Estimates, from a fitted model

ML-estimated Debye temperature θ_D [K]
Pd0.9Bi0.84Se0.95S0.05 183
SrLi3P2HO8 508
PC$_{2}$ 495
Ta$_{0.9}$Zr$_{0.1}$ (Im-3m, No. 229) 251
LiZnF$_{3}$ 464
Nb$_{0.19}$V$_{0.81}$ 331
LaNi$_{4}$Sb$_{12}$ 271
Ba$_{3}$Rh$_{4}$Ge$_{4}$ 220
Cr0.9Eu0.672V0.168S (P213) 309
BaFe$_{2}$Si$_{2}$ 355
Y$_{2}$CuSi$_{4}$ 459
Ni$_{0.96}$Cr$_{0.04}$ 469
SrCo$_{2}$P$_{9}$ 538
ZnN 447
La$_{0.61}$Ca$_{0.39}$B$_{6}$ 854
BaCuSb 250
ScHf$_{5}$Co 200
CsGeON (Pnma, No. 62) 253
HoGa$_{5}$Co 369
NbTaHfVZr 208
Mo$_{5}$InB$_{2}$ 426
LaCu1.75Si2Au0.25 396
Pd0.7Pt0.3 267
TlSb$_{0.15}$Bi$_{1.85}$ 99.2
SmEu$_{8}$Cu$_{4}$ 148
Tb$_{4}$CdRh 188
BaPr2MgO5 396
Y10ZnAl3 269
Pt$_{1.22}$Te$_{1.96}$O$_{0.04}$ 198
Zr0.1Ti0.9 356
ordered Ba$_{0.5}$Sr$_{1.5}$VHO$_{5}$ 350
BCo4GeY 441